Surrogate-model predictions for possibly hypothetical materials.

With ML-DFT-r2SCAN, we obtain for amorphous Si0.67Mg0.29Y0.04O1.69 (remark: a learned potential made the glass) a per-atom formation energy of -3.0 eV atom⁻¹.

With ML-DFT-r2SCAN, we obtain for amorphous Co0.86K0.08Sr0.06 (remark: a learned potential made the glass; the modulus is about 15% above a fully relaxed glass's) a Young modulus of 76 GPa.

Calculations on Cl6 Cs2 W1(111) (C2/m, monoclinic) (from the bulk band edges) with ML-r2SCAN+U+rVV10 yield an ionization energy of 5.8 eV.

With ML-r2SCAN+rVV10, we obtain for amorphous Sb0.27Te0.24Se0.49 (remark: a learned potential made the glass) an energy of formation ΔE_f of -0.1 eV atom⁻¹.